Machine-learning estimates, not calculations

Task: estimate the estimated r2SCAN+rVV10 result for cubic NdSe(100) with a cubic ScAl$_{3}$(111) overlayer.
Answer: work of interfacial separation 1.4 J/m^2

Q: What does estimated r2SCAN+rVV10 give for Fm-3m ScSe(100) on C2/m Pt3Si(11-1)?
A: The work of interfacial separation is 2.47 J/m^2.

Task: estimate the estimated r2SCAN+rVV10 result for fcc Au(111) with a hexagonal Pt$_{2}$B(0001) overlayer.
Answer: work of interfacial separation 3.21 J/m^2

Task: estimate the estimated r2SCAN+rVV10 result for P-6m2 TaN(11-20) on R-3m B(10-11) (remark: this method failed a lab check: work of separation).
Answer: work of interfacial separation 3.73 J/m^2

Q: What does estimated r2SCAN+rVV10 give for rhombohedral LaAlO$_{3}$(10$\bar{1}$4) with an orthorhombic Cs$_{2}$S$_{3}$(010) overlayer?
A: The work of interfacial separation is 0.4 J/m^2.

Task: estimate the estimated r2SCAN+rVV10 result for tetragonal Ca$_{2}$ZnN$_{2}$(001) with a face-centered cubic Ni(100) overlayer (remark: this method failed a lab check: work of separation).
Answer: work of interfacial separation 1.12 J/m^2

Task: estimate the estimated r2SCAN+rVV10 result for P63/mmc Co(0001) on P6/mmm LaZn5(10-10).
Answer: work of interfacial separation 3.06 J/m^2

Q: What does estimated r2SCAN+rVV10 give for hexagonal WN(0001) with an α-MoGe$_{2}$(100) overlayer?
A: The work of interfacial separation is 4.38 J/m^2.

Task: estimate the estimated r2SCAN+rVV10 result for B2 YAg(111) with a cubic LaNi$_{2}$(111) overlayer.
Answer: work of interfacial separation 2.62 J/m^2

Q: What does estimated r2SCAN+rVV10 give for C49 ZrSi$_{2}$(001) with a tetragonal TiGa$_{3}$(001) overlayer?
A: The work of interfacial separation is 2.88 J/m^2.

Q: What does estimated r2SCAN+rVV10 give for orthorhombic MgTi$_{2}$O$_{5}$(001) with a cubic SrHg(111) overlayer (remark: this method failed a lab check: work of separation)?
A: The work of interfacial separation is 1.31 J/m^2.

Task: estimate the estimated r2SCAN+rVV10 result for R-3m Bi3Se4(0001) on Pnna GeAsSe(001) (remark: this method failed a lab check: work of separation).
Answer: work of interfacial separation 0.26 J/m^2

Task: estimate the estimated r2SCAN+rVV10 result for cubic K$_{2}$O(111) with an orthorhombic TiGe$_{2}$(010) overlayer (remark: this method failed a lab check: work of separation).
Answer: work of interfacial separation 0.48 J/m^2

Task: estimate the estimated r2SCAN+rVV10 result for Im-3m Na(100) on P4/nmm BaHI(001) (remark: this method failed a lab check: work of separation).
Answer: work of interfacial separation 0.15 J/m^2

Q: What does estimated r2SCAN+rVV10 give for cubic KZnF$_{3}$(100) with a hexagonal CdS(10$\bar{1}$0) overlayer?
A: The work of interfacial separation is 0.63 J/m^2.

Q: What does estimated r2SCAN+rVV10 give for tetragonal BaS$_{3}$(101) with an orthorhombic Pd$_{2}$B(110) overlayer (remark: this method failed a lab check: work of separation)?
A: The work of interfacial separation is 1.06 J/m^2.

Task: estimate the estimated r2SCAN+rVV10 result for FeB-type ZrGe(001) with a hexagonal Ti$_{2}$GaC(0001) overlayer.
Answer: work of interfacial separation 3.61 J/m^2

Task: estimate the estimated r2SCAN+rVV10 result for tetragonal TaP(101) with a cubic ScAl$_{3}$(110) overlayer.
Answer: work of interfacial separation 2.61 J/m^2

Task: estimate the estimated r2SCAN+rVV10 result for cubic PbSe(110) with a rhombohedral LaAlO$_{3}$(10$\bar{1}$4) overlayer.
Answer: work of interfacial separation 0.69 J/m^2

Task: estimate the estimated r2SCAN+rVV10 result for SiO$_{2}$(001) (P4$_{1}$2$_{1}$2) with a tetragonal Hf$_{3}$Te$_{2}$(001) overlayer (remark: this method failed a lab check: work of separation).
Answer: work of interfacial separation 0.54 J/m^2

Q: What does estimated r2SCAN+rVV10 give for α-Ge$_{3}$N$_{4}$(10$\bar{1}$0) with an orthorhombic SrNbO$_{3}$(010) overlayer (remark: this method failed a lab check: work of separation)?
A: The work of interfacial separation is 2.66 J/m^2.

Q: What does estimated r2SCAN+rVV10 give for P-6m2 WC(10-10) on Pm-3m ScRh3(110)?
A: The work of interfacial separation is 4.73 J/m^2.

Q: What does estimated r2SCAN+rVV10 give for hexagonal ZrB$_{2}$(10$\bar{1}$1) with a tetragonal TaMoN(001) overlayer?
A: The work of interfacial separation is 2.15 J/m^2.

Task: estimate the estimated r2SCAN+rVV10 result for orthorhombic BaNb$_{2}$O$_{6}$(001) with a cubic YP(100) overlayer (remark: this method failed a lab check: work of separation).
Answer: work of interfacial separation 1.22 J/m^2